Q: What does ML-r²SCAN+rVV10 give for the Ca$_2$N/single-layer HfSe$_2$ junction?
A: The work of separation without relaxation is 1.83 J/m2.

Q: What does ML-r²SCAN+rVV10 give for the Bi(01$\bar{1}$2)/single-layer PdS$_2$ junction?
A: The work of separation without relaxation is 0.37 J/m2.

Q: What does ML-r²SCAN+rVV10 give for monolayer GaSe on Ru(10-10)?
A: The work of separation without relaxation is 1.25 J/m2.

Task: estimate the ML-r²SCAN+rVV10 result for the Ti$_2$CCl$_2$/single-layer MoTe$_2$ junction.
Answer: work of separation without relaxation 0.27 J/m2

Q: What does ML-r²SCAN+rVV10 give for the TaN(110)/single-layer GaTe junction?
A: The work of separation without relaxation is 1.56 J/m2.

Q: What does ML-r²SCAN+rVV10 give for the Td-WTe$_2$/single-layer ZrNCl junction?
A: The work of separation without relaxation is 0.22 J/m2.

Task: estimate the ML-r²SCAN+rVV10 result for the PdBi$_2$/single-layer SnS$_2$ junction.
Answer: work of separation without relaxation 0.43 J/m2

Task: estimate the ML-r²SCAN+rVV10 result for monolayer MoSe2 on W(100).
Answer: work of separation without relaxation 2.07 J/m2

Q: What does ML-r²SCAN+rVV10 give for the Td-MoTe$_2$/single-layer WSi$_2$N$_4$ junction?
A: The work of separation without relaxation is 0.27 J/m2.

Task: estimate the ML-r²SCAN+rVV10 result for the TiS$_2$/single-layer MoSi$_2$N$_4$ junction.
Answer: work of separation without relaxation 0.29 J/m2

Task: estimate the ML-r²SCAN+rVV10 result for the IrO$_2$(110)/single-layer WSi$_2$N$_4$ junction.
Answer: work of separation without relaxation 0.55 J/m2

Q: What does ML-r²SCAN+rVV10 give for the Ta$_2$Se/single-layer ZrS$_2$ junction?
A: The work of separation without relaxation is 0.43 J/m2.

Q: What does ML-r²SCAN+rVV10 give for the Au(100)/single-layer PdS$_2$ junction?
A: The work of separation without relaxation is 0.79 J/m2.

Task: estimate the ML-r²SCAN+rVV10 result for monolayer BiOCl on Bi(0001).
Answer: work of separation without relaxation 0.26 J/m2

Q: What does ML-r²SCAN+rVV10 give for monolayer ZrS2 on Ag(100)?
A: The work of separation without relaxation is 0.88 J/m2.

Q: What does ML-r²SCAN+rVV10 give for monolayer Bi2Te3 on Pb(110)?
A: The work of separation without relaxation is 0.45 J/m2.

Q: What does ML-r²SCAN+rVV10 give for the Bi(01$\bar{1}$2)/single-layer MoSi$_2$N$_4$ junction?
A: The work of separation without relaxation is 0.29 J/m2.

Q: What does ML-r²SCAN+rVV10 give for the In(101)/single-layer Bi$_2$Te$_3$ junction?
A: The work of separation without relaxation is 0.46 J/m2.

Task: estimate the ML-r²SCAN+rVV10 result for the In(101)/single-layer GaTe junction.
Answer: work of separation without relaxation 0.34 J/m2

Task: estimate the ML-r²SCAN+rVV10 result for the AuIn$_2$(111)/single-layer Bi$_2$Se$_3$ junction.
Answer: work of separation without relaxation 0.50 J/m2

Q: What does ML-r²SCAN+rVV10 give for the TiS$_2$/single-layer phosphorene junction?
A: The work of separation without relaxation is 0.31 J/m2.

Task: estimate the ML-r²SCAN+rVV10 result for the HfTe$_2$/single-layer PtS$_2$ junction.
Answer: work of separation without relaxation 0.24 J/m2

Task: estimate the ML-r²SCAN+rVV10 result for the Pt(110)/single-layer WSe$_2$ junction.
Answer: work of separation without relaxation 1.38 J/m2

Task: estimate the ML-r²SCAN+rVV10 result for the WSi$_2$(110)/single-layer ZrNCl junction.
Answer: work of separation without relaxation 0.38 J/m2

Task: estimate the ML-r²SCAN+rVV10 result for the NiAl(110)/single-layer PdS$_2$ junction.
Answer: work of separation without relaxation 1.73 J/m2

Task: estimate the ML-r²SCAN+rVV10 result for the Ga(010)/single-layer GaS junction.
Answer: work of separation without relaxation 0.23 J/m2

Task: estimate the ML-r²SCAN+rVV10 result for monolayer ZrNCl on TiTe2.
Answer: work of separation without relaxation 0.22 J/m2

Q: What does ML-r²SCAN+rVV10 give for the RuAl(110)/single-layer ZrS$_3$ junction?
A: The work of separation without relaxation is 3.35 J/m2.

Q: What does ML-r²SCAN+rVV10 give for monolayer Bi2Te3 on Td-MoTe2?
A: The work of separation without relaxation is 0.25 J/m2.

Task: estimate the ML-r²SCAN+rVV10 result for the Pb(111)/single-layer InSe junction.
Answer: work of separation without relaxation 0.35 J/m2

Task: estimate the ML-r²SCAN+rVV10 result for the Mo(100)/single-layer SnS junction.
Answer: work of separation without relaxation 4.57 J/m2

Task: estimate the ML-r²SCAN+rVV10 result for the WSi$_2$(110)/single-layer SnSe$_2$ junction.
Answer: work of separation without relaxation 2.58 J/m2